CsRbSr2Bi2 (P4mm)
functional: ML-r2SCAN+rVV10
formation energy: -0.9 eV atom⁻¹

CsAl3GeP2 (P4_2/mmc), temperature: 300
functional: ML-r²SCAN
direction-averaged phonon thermal conductivity of the isotopically pure crystal at 300 K from the Boltzmann transport equation with r2SCAN: 5 W/m-K

TiCu4MoO9 (Pc)
functional: ML-r2SCAN+U
formation energy: -1.6 eV atom⁻¹

amorphous Ge25Si15Sb21Te39
functional: ML-r2SCAN+D3
remark: a learned potential made the glass
estimated bandgap without tail states: 1.0 eV